# Output of a DFT surrogate for real and hypothetical materials (not simulated directly)

[ML-r2SCAN+rVV10] RhTe6V2 (space group C2/m), (30-1) slab: E_surf = 0.34 J/m²